silicon lanthanum oxynitride glass (Si$_{0.96}$La$_{0.04}$O$_{0.376}$N$_{1.069}$); ML-r2SCAN with HSE06's shift (remark: a learned potential made the glass; this method failed a lab check); predicted Tauc gap: 4.77 eV
Al$_{0.48}$Zr$_{0.36}$Ba$_{0.16}$O$_{x}$ glass; ML-r2SCAN with HSE06's shift (remark: a learned potential made the glass; this method failed a lab check); predicted Tauc gap: 5.49 eV
Se$_{0.6}$Ge$_{0.27}$Sn$_{0.13}$ glass; ML-r2SCAN with HSE06's shift (remark: a learned potential made the glass; this method failed a lab check); predicted Tauc gap: 1.25 eV
amorphous Sn77La23 oxide; ML-r2SCAN with HSE06's shift (remark: a learned potential made the glass; this method failed a lab check); predicted Tauc gap: 2.90 eV
amorphous In–Ge–Se (17 at.% In, 13 at.% Ge and 70 at.% Se); ML-r2SCAN with HSE06's shift (remark: a learned potential made the glass; this method failed a lab check); predicted Tauc gap: 1.51 eV
Ge$_{0.34}$As$_{0.29}$Te$_{0.25}$Se$_{0.12}$ glass; ML-r2SCAN with HSE06's shift (remark: a learned potential made the glass; this method failed a lab check); predicted Tauc gap: 0.60 eV
Si$_{0.5}$As$_{0.26}$Te$_{0.24}$ glass; ML-r2SCAN with HSE06's shift (remark: a learned potential made the glass; this method failed a lab check); predicted Tauc gap: 1.06 eV
Ge$_{0.54}$Te$_{0.46}$ glass; ML-r2SCAN with HSE06's shift (remark: a learned potential made the glass; this method failed a lab check); predicted Tauc gap: 0.34 eV
Sc$_{0.36}$Te$_{0.36}$Se$_{0.28}$ glass; ML-r2SCAN with HSE06's shift (remark: a learned potential made the glass; this method failed a lab check); predicted Tauc gap: 1.56 eV
amorphous Al40B35Si21Zn4 oxide; ML-r2SCAN with HSE06's shift (remark: a learned potential made the glass; this method failed a lab check); predicted Tauc gap: 6.26 eV
amorphous Ga10Ge18In8Te64; ML-r2SCAN with HSE06's shift (remark: a learned potential made the glass; this method failed a lab check); predicted Tauc gap: 0.63 eV
amorphous B59Ba41 oxynitride with 32% N; ML-r2SCAN with HSE06's shift (remark: a learned potential made the glass; this method failed a lab check); predicted Tauc gap: 4.29 eV
silicon tantalum oxynitride glass (Si$_{0.92}$Ta$_{0.08}$O$_{0.628}$N$_{0.942}$); ML-r2SCAN with HSE06's shift (remark: a learned potential made the glass; this method failed a lab check); predicted Tauc gap: 3.84 eV
Se$_{0.51}$Sb$_{0.34}$Si$_{0.15}$ glass; ML-r2SCAN with HSE06's shift (remark: a learned potential made the glass; this method failed a lab check); predicted Tauc gap: 1.10 eV
Ge$_{0.43}$Te$_{0.4}$S$_{0.17}$ glass; ML-r2SCAN with HSE06's shift (remark: a learned potential made the glass; this method failed a lab check); predicted Tauc gap: 0.52 eV
silicon magnesium oxynitride glass (Si$_{0.85}$Mg$_{0.15}$O$_{0.849}$N$_{0.667}$); ML-r2SCAN with HSE06's shift (remark: a learned potential made the glass; this method failed a lab check); predicted Tauc gap: 5.25 eV
amorphous Sb14P8Te78; ML-r2SCAN with HSE06's shift (remark: a learned potential made the glass; this method failed a lab check); predicted Tauc gap: 0.49 eV
Sn$_{0.71}$W$_{0.19}$Zn$_{0.1}$O$_{x}$ glass; ML-r2SCAN with HSE06's shift (remark: a learned potential made the glass; this method failed a lab check); predicted Tauc gap: 3.22 eV
amorphous Sn73Al24As3 oxide; ML-r2SCAN with HSE06's shift (remark: a learned potential made the glass; this method failed a lab check); predicted Tauc gap: 2.60 eV
hafnium potassium zirconium oxynitride glass (Hf$_{0.39}$K$_{0.36}$Zr$_{0.25}$O$_{1.026}$N$_{0.289}$); ML-r2SCAN with HSE06's shift (remark: a learned potential made the glass; this method failed a lab check); predicted Tauc gap: 3.73 eV
Mg$_{0.72}$Si$_{0.22}$Zr$_{0.06}$O$_{x}$ glass; ML-r2SCAN with HSE06's shift (remark: a learned potential made the glass; this method failed a lab check); predicted Tauc gap: 5.33 eV
Te$_{0.5}$In$_{0.26}$Sb$_{0.24}$ glass; ML-r2SCAN with HSE06's shift (remark: a learned potential made the glass; this method failed a lab check); predicted Tauc gap: 0.66 eV
Se$_{0.54}$S$_{0.28}$Ge$_{0.18}$ glass; ML-r2SCAN with HSE06's shift (remark: a learned potential made the glass; this method failed a lab check); predicted Tauc gap: 1.93 eV
Si$_{0.49}$La$_{0.4}$P$_{0.11}$O$_{x}$ glass; ML-r2SCAN with HSE06's shift (remark: a learned potential made the glass; this method failed a lab check); predicted Tauc gap: 6.51 eV